Estimated by a model fitted to DFT

Q: What does surrogate r2SCAN+rVV10 give for a tetragonal Ti5Si4(001)/tetragonal WB(001) junction?
A: The work of interfacial separation is 3.99 J m-2.

Task: estimate the surrogate r2SCAN+rVV10 result for a tetragonal NbP(101)/cubic CdS(100) junction (remark: this method failed a lab check: work of separation).
Answer: work of interfacial separation 2.41 J m-2

Task: estimate the surrogate r2SCAN+rVV10 result for an orthorhombic PtSi(100)/cubic ZnSe(110) junction (remark: this method failed a lab check: work of separation).
Answer: work of interfacial separation 0.85 J m-2

Task: estimate the surrogate r2SCAN+rVV10 result for a kesterite Cu2ZnSnS4(100)/monoclinic Cu2GeS3(010) junction.
Answer: work of interfacial separation 0.65 J m-2

Task: estimate the surrogate r2SCAN+rVV10 result for an α-Al(100)/hexagonal Ru(10-11) junction.
Answer: work of interfacial separation 4.79 J m-2

Q: What does surrogate r2SCAN+rVV10 give for P-31m Ta2N(10-10) on Pnma SrCaSn(100) (remark: this method failed a lab check: work of separation)?
A: The work of interfacial separation is 1.84 J m-2.

Q: What does surrogate r2SCAN+rVV10 give for a cubic Ir(110)/cubic La2O3(110) junction (remark: this method failed a lab check: work of separation)?
A: The work of interfacial separation is 2.26 J m-2.

Task: estimate the surrogate r2SCAN+rVV10 result for an orthorhombic Pd3B(001)/cubic CoSi(110) junction.
Answer: work of interfacial separation 3.23 J m-2

Task: estimate the surrogate r2SCAN+rVV10 result for Rh(001) bonded to VSi2(11−21) (remark: this method has passed no lab check, and failed one on pairs that react).
Answer: work of separation (WoS) 5.14 J m-2

Q: What does surrogate r2SCAN+rVV10 give for P6/mmm YSi2(10-10) on I41/amd WB(112)?
A: The work of interfacial separation is 2.67 J m-2.

Q: What does surrogate r2SCAN+rVV10 give for a cubic ZrC(100)/hexagonal Sc5Si3(10-10) junction?
A: The work of interfacial separation is 2.26 J m-2.

Q: What does surrogate r2SCAN+rVV10 give for a bcc Li(110)/perovskite LaRhO3(100) junction (remark: this method failed a lab check: work of separation)?
A: The work of interfacial separation is 3.41 J m-2.

Q: What does surrogate r2SCAN+rVV10 give for a bcc Li(110)/cubic Mo3Ge(110) junction?
A: The work of interfacial separation is 2.51 J m-2.

Q: What does surrogate r2SCAN+rVV10 give for P4/mmm TiAlN2(001) [rock salt (100)] on I4/mmm K2MgH4(001) (remark: this method failed a lab check: work of separation)?
A: The work of interfacial separation is 0.88 J m-2.

Task: estimate the surrogate r2SCAN+rVV10 result for a C15 LuIr2(111)/hexagonal GaN(10-10) junction (remark: this method failed a lab check: work of separation).
Answer: work of interfacial separation 2.78 J m-2

Q: What does surrogate r2SCAN+rVV10 give for CuAu(101) on YTaO4(−111) (M′-fergusonite structure) (remark: this method failed a lab check: a work of adhesion's change between two substrates)?
A: The work of separation (WoS) is 0.76 J m-2.